Task: estimate the ML-r2SCAN+rVV10 result for a-Al-Sn-In-O (cation ratio Al:Sn:In = 64:26:10) (remark: a learned potential made the glass).
Answer: elastic modulus 150 GPa

Q: What does ML-r2SCAN meta-GGA give for ZrTi4Sn3O16 (space group Pc, monoclinic)?
A: The estimated energy gap is 2.94 eV.

Task: estimate the ML-DFT (PBEsol) result for the (101) surface of Pd5Au7 (space group I-4m2).
Answer: E_surf 1.52 J m⁻²

Task: estimate the ML-r2SCAN+rVV10 result for the (01-13) surface of Bi2GaSnTe6 (space group P3m1).
Answer: E_surf 0.32 J m⁻²